Surrogate-model predictions

| Formula | Functional | Remark | Result |
|---|---|---|---|
| Cmcm TiSi2(001) on Pnma TiB(001) | estimated r2SCAN+rVV10 | - | interface separation energy 3.62 J/m² |
| film of AlTi4N3(0001) on NdCd(100) | estimated r2SCAN+rVV10 | - | interface separation energy 2.96 J/m² |
| CuAu(101) on ZrC(110) (rock salt structure) | estimated r2SCAN+rVV10 | this method has passed no lab check, and failed one on pairs that react | work of interfacial separation per unit area 3.49 J/m² |
| C2/m Ni3Sn4(100) on I-42d AgGaS2(101) | estimated r2SCAN+rVV10 | this method failed a lab check: work of separation | interface separation energy 1.71 J/m² |
| film of TiRe(111) on PdCu3(111) | estimated r2SCAN+rVV10 | - | interface separation energy 3.75 J/m² |
| film of V2AlC(0001) on NdZn(110) | estimated r2SCAN+rVV10 | - | interface separation energy 3.25 J/m² |
| film of Na(110) on SrSnO3(001) | estimated r2SCAN+rVV10 | this method failed a lab check: work of separation | interface separation energy 1.43 J/m² |
| P41212 SiO2(100) on Fm-3m CdO(100) | estimated r2SCAN+rVV10 | - | interface separation energy 2.09 J/m² |